A fitted model's guesses for possibly hypothetical materials (not simulated directly)

Formula, Symmetry, Functional, Estimated band gap E_g [eV]
Na6ZrGe2O9, Fmmm, ML-r2SCAN meta-GGA, 4.01
C22H28I6O2Pb2, P-1, ML-r²SCAN+rVV10, 2.23
Pd7BiAs2, I4/mmm, ML-r2SCAN meta-GGA, 0.00
Ga6AlSn, P4/mmm, ML-r2SCAN meta-GGA, 0.00
TaV2Sn2C2, P1, ML-r2SCAN meta-GGA, 0.00
PbWO4, P213, ML-r2SCAN meta-GGA, 4.48
HfRuIrAl, F-43m, ML-r2SCAN meta-GGA, 0.11
CoAgMo2Ir2Au2, P21/m, ML-r2SCAN meta-GGA, 0.00